Approximate values from a learned model for materials that may not exist

Sn4IrTe2Se in P2/m; ML-r2SCAN+rVV10; ε2^inter(5 eV) 7.20